Neural-network predictions for real and hypothetical materials (not simulated directly).

NdCu2Au2(103) surface in I4/mmm, no. 139 | ML-BEEF-vdW, on RPBE's structures | adsorption energy of S by BEEF-vdW: -1.74 eV
Cs9Ba6Ac5U10Te30 in P-6m2, no. 187 | ML-r2SCAN+rVV10 | energy of formation: -1.51 eV per atom
Ag(110)–1L WSSe (S side down) interface | ML-r2SCAN+rVV10 with HSE06 band edges (remark: this method failed a lab check) | electron barrier: 0.29 eV
Zr4Al2C in I41/amd, no. 141, aluminum–zirconium anti-site defect pair, charge: 0 | ML-r2SCAN meta-GGA | energy to exchange two nearby atoms: 2.14 eV
Ca2Co(HP2O7)(P2O7) in P1, no. 1 | ML-r2SCAN+U | predicted band gap: 1.42 eV
GeC in P21/m | ML-r2SCAN meta-GGA | plasma energy in r2SCAN: 3.14 eV
film of Pd3Cu on SiO2 | ML-r2SCAN meta-GGA (remark: a learned potential made the glass) | unrelaxed work of separation: 0.49 J/m²
Sr3TeSe2(0001) surface in R3, no. 146 | ML-r2SCAN+rVV10 | ionization potential: 4.94 eV
IrGe/4H-SiC(000-1) contact | ML-r2SCAN with HSE06 band edges (remark: this method failed a lab check) | electron barrier: 1.34 eV
Rb4SiO4 in I-4, (102) surface, from the bulk band edges | ML-r2SCAN meta-GGA | ionization potential: 2.73 eV
Cd3CaS4 in P-43m, no. 215 | ML-r2SCAN meta-GGA | electronic permittivity by r2SCAN: 4.75
SrCuScTe2Se in Cmcm, no. 63, Cu_i diffusion, ion charge: 1, path: the easiest | ML-r2SCAN+rVV10 on a learned potential's paths | migration barrier: 0.41 eV
amorphous Al42Si36Hf22 oxynitride with 19% N | ML-r2SCAN+rVV10 (remark: a learned potential made the glass) | formation energy: -2.82 eV/atom
MgPd11P2(112) surface in P4/mmm, no. 123 | ML-r2SCAN meta-GGA | work function: 4.81 eV
magnesium peroxide(100) surface in Pnnm, no. 58, from the bulk band edges | ML-HSE06 hybrid DFT | ionization potential: 7.30 eV
amorphous Si83Lu11Zr6 oxide | ML-r2SCAN with HSE06's shift (remark: a learned potential made the glass; this method failed a lab check) | predicted Tauc gap: 6.06 eV